# Predictions of a model fitted to DFT for known or invented materials

With ML-HSEsol, we obtain for Cd₃CoSn₃O₇ in R3, No. 146 an energy of formation of -1.20 eV/atom. Calculations on Al₄₈ZrSi₁₁O₉₆ in C2/m, No. 12 with ML-r2SCAN meta-GGA yield an energy of formation of -3.23 eV/atom.